Approximate values: calculated results with some random noise added.

This section concerns interstitial O in β-Ga2O3 (C2/m), whose (+/0) level relative to the valence band maximum in approximate DFT-HSE06 is about 1.6 eV.
Note that the approximate DFT-r2SCAN per-defect segregation energy for a Ru (10-12) grain boundary with co-segregated S (interstitial position 1) and C (interstitial position 3) is -1.22 eV.
For reference, the approximate DFT-r2SCAN lowest energy found relative to the nearest-neighbour configuration for defects 4.34 Å apart in charge state -2 for N replacing O complexed with N replacing O in cubic Sc2O3 is -0.05 eV.
Evaluating the per-defect segregation energy for a Σ5(210) boundary in copper modeled in a 2-fold cell containing a roomy-site vacancy and carbon in interstice 2 with approximate r2SCAN (Ansatz, on a learned potential's structure, mesh ang: 32) gives about -0.6 eV.
The approximate DFT-r2SCAN data give the energy on the P site in the first atomic layer of In0.5Ga0.5P relative to the main interface site for Bi substituting for P at the In0.5Al0.5P/In0.5Ga0.5P(001) heterointerface (sheet concentration of 1.55×10¹⁴ atoms/cm²) as about 0.1 eV.
Within the approximate r2SCAN+rVV10 approximation, the work of separation for the AuSn(0001)/InAs(111)A interface (remark: this method failed a lab check: work of separation) takes the value 1.73 J m-2.
The energy on the In site in the first atomic layer of InP relative to the main interface site that approximate DFT-HSE06 assigns to Be in place of Al or In at the interface of In0.5Al0.5As on InP(001) (1.43×10¹⁴ per cm²) is 0.1 eV.
In the case of Ag replacing Zn complexed with a missing Zn atom in zincite (ZnO), the lowest energy found relative to the nearest-neighbour configuration for defects 4.56 Å apart in charge state -3 from approximate DFT-r2SCAN is -0.19 eV.
We consider an InOBr/PtO2 heterobilayer (remark: this method failed a lab check: barrier for holes), for which the approximate r2SCAN+rVV10 with HSE06 band edges valence band offset Ev(PtO2) − Ev(InOBr) is -0.6 eV.
[approximate DFT-HSE06] The highest TS energy among impurity hops for migration of the Si(B)–V(B) pair in cubic BN (F-43m, zinc-blende, -2 charge state) is 1.05 eV.
Evaluating the strongest segregation energy for K solute in hcp Co at 800 K with approximate DFT-r2SCAN gives about -1.67 eV.
For the migration barrier in all three dimensions of Te migration by the vacancy mechanism in GaAs (F-43m, zinc-blende, on As's site, paired with a vacancy of As, charge -2), approximate DFT-r2SCAN yields 2.7 eV.
